# Properties predicted by machine learning for real and hypothetical materials

[ML-r²SCAN+rVV10] film of AuSn (10-11) on Sn (101) (remark: this method failed a lab check): work of separation per unit area = 1.5 J m⁻²
[ML-r²SCAN+rVV10] film of SrCaGe (001) on Ca₃BiN (110), fit 3 (remark: this method failed a lab check): work of separation per unit area = 1.2 J m⁻²
[ML-r²SCAN+rVV10] Fm-3m SrCl2(111) on Fddd TiSi2(010) (remark: this method failed a lab check): work of separation per unit area = 0.5 J m⁻²
[ML-r²SCAN+rVV10] film of BeSe (110) on SrHBr (001) (remark: this method failed a lab check): work of separation per unit area = 0.2 J m⁻²